Estimates, from a fitted model

compound | ML-estimated band gap [eV]
Na2Zn3S4, 3.6
InAs0.86P0.14, 0.49
Ba2CaNb4N2O10, 2.4
Ca0.18Sr0.82O, 5.6
CuNi(CaN)4, 1.0
KBr0.75F0.25, 7.4
Cs2LiScI6, 3.2
CdCl, 3.5
B3As3Rh, 1.1
HfS1.1Se0.9 (P-3m1), 1.6
BaAgB5O9, 3.6
Na0.75Co0.95Mn0.05O2, 1.2
K1.9Cs0.1PS3, 3.7
Rb4Ge(SbSe3)4 (Pca21), 1.5
Ca2Cu4Ga2AlAs7, 0.78
Mn2TeO, 1.8